Machine-learning estimates, not calculations

Crystal	Theory	Work of separation [J/m²]
tetragonal Pt₃Ge (101)/tetragonal FePt (101) junction	ML-estimated r2SCAN+rVV10	3.32
rhombohedral Bi₂Te₃ (0001)/rhombohedral LaCuO₂ (011̄2) junction	ML-estimated r2SCAN+rVV10	0.42
antiperovskite Ti₃InN (100)/pyrite-type PdAs₂ (100) junction	ML-estimated r2SCAN+rVV10	3.05
tetragonal Sr₄As₂O (001)/rhombohedral Fe₂O₃ (101̄1) junction	ML-estimated r2SCAN+rVV10	1.94